These calculated values have been blurred a little, so none is exact

Q: What does approximate HSE06 give for the nearest-neighbour configuration of N on the O sublattice and the La-on-Zr substitution in ZrSiO4 (I41/amd)?
A: The ε(+1/0) above the valence band maximum is 2.01 eV.

Task: estimate the approximate HSE06 result for Si at a Zr site next to a V_Zr vacancy in monoclinic ZrO2 (remark: the host may rearrange around Si_Zr–v_Zr(0); Si_Zr–v_Zr(-4) may not be converged).
Answer: transition level above valence band (0/-4) 1.62 eV

Task: estimate the approximate HSE06 result for the 1NN complex of Be at a site normally held by Si with an extra F atom between lattice sites in 4H-SiC (P63mc) (remark: Be_Si–F_i can rearrange into a lower defect).
Answer: transition level above valence band (0/-1) 0.46 eV

Task: estimate the approximate HSE06 result for Ti substituting for Hf directly beside the Mg-on-Hf substitution in ferroelectric orthorhombic HfO2 (remark: the host may rearrange around Mg_Hf–Ti_Hf(+1); a lower state of Mg_Hf–Ti_Hf(+1) may be missing; the host may rearrange around Mg_Hf–Ti_Hf(0)).
Answer: transition level for +1/0 relative to the VBM 0.17 eV

Q: What does approximate HSE06 give for the N vacancy with S substituting for N as its nearest neighbour in zinc-blende BN (remark: S_N–v_N can rearrange into a lower defect)?
A: The +2/+1 ionization level above the VBM is 3.25 eV.

Task: estimate the approximate HSE06 result for the first-neighbour pair formed by Mg substituting for Si and the P-on-Si substitution in β-Si3N4 (P63/m).
Answer: thermodynamic +1/0 level above the valence band -0.06 eV

Q: What does approximate HSE06 give for Al on Ga's site next to N on O's site in beta-Ga2O3 (remark: Al_Ga–N_O(+3) has rearranged away from the named sites)?
A: The ε(+3/+1) − E_V is 1.01 eV.

Q: What does approximate HSE06 give for a nearest-neighbor pair of a S atom occupying a N site and Be replacing an Al atom in wurtzite AlN (P63mc)?
A: The +1/0 level, VBM-referenced is 0.3 eV.

Q: What does approximate HSE06 give for a vacancy left by a missing As atom and the Si_Al substitutional defect on neighbouring sites in zinc-blende AlAs (F-43m) (remark: Si_Al–v_As can rearrange into a lower defect)?
A: The +2/0 level, VBM-referenced is 0.69 eV.

Task: estimate the approximate HSE06 result for one Ti atom in place of a host Hf atom and N at a site normally held by O on neighbouring sites in zircon-type HfSiO4 (remark: N_O–Ti_Hf(+5) may not be converged; N_O–Ti_Hf(+4) may not be converged; the host may rearrange around N_O–Ti_Hf(+4); the host may rearrange around N_O–Ti_Hf(+5)).
Answer: +5/+4 thermodynamic level (from VBM) -0.11 eV

Q: What does approximate HSE06 give for Cl at a site normally held by S and interstitial H on neighbouring sites in tungstenite (WS2) (P63/mmc)?
A: The thermodynamic charge transition level (+2/0) from the valence band is 0.39 eV.

Task: estimate the approximate HSE06 result for the F_O-Zr_La pair in hexagonal La2O3.
Answer: energy of the +1/0 transition above the valence band top 4.75 eV